ML-r²SCAN predicts that amorphous SiO2/HfO2 with an oxide layer of 50% B and 50% Sn (remark: a learned potential made the glass; this method failed a lab check; the HfO2 is largely crystalline) has a threshold voltage shift ΔV_th of -0.084 V.
ML-r²SCAN predicts that amorphous SiO2/HfO2 with a dipole layer of Sm oxide (remark: a learned potential made the glass; this method failed a lab check; the HfO2 is largely crystalline) has a threshold voltage shift ΔV_th of -0.492 V.